Values estimated by a neural network for materials that may not exist (not simulated directly).

With ML-r²SCAN, we obtain for iron-tungsten-boron glass (63 at.% Fe, 12 at.% W and 25 at.% B) (remark: a learned potential made the glass) a density of 9.32 g/cm³.
With ML-HSE06, we obtain for BaSrCa3Zn3Cu4O12 in No. 1 an electronic permittivity of 4.39.
With ML-r2SCAN+rVV10, we obtain for the Cu (111)–Mo-ended Mo3Si (110) (A15 structure) interface (remark: this method failed a lab check) a work of separation of 3.74 J/m².
Calculations on Pr2Pt5Cu5 in No. 47 with ML-r²SCAN yield a shear modulus of 66 GPa.
With ML-r2SCAN with HSE06 band edges, we obtain for a vacancy on the O sublattice in Ba7Zr(GdO3)6 in No. 148 (remark: further charges may be stable) a transition level above valence band (0/-1) of 4.69 eV.
With ML-r2SCAN+rVV10, we obtain for amorphous Si/Hf-doped Al2O3 (11 cation % Si and 6 cation % Hf) (remark: a learned potential made the glass) a formation energy of -3.22 eV/atom.
With ML-r2SCAN+rVV10, we obtain for the (40-1) surface of NbCu3Ni21Pd3W6 in C2/m a work function of 4.99 eV.
With ML-r²SCAN, we obtain for CaMgMo6S8 in P-4 an electronic permittivity of 10.5.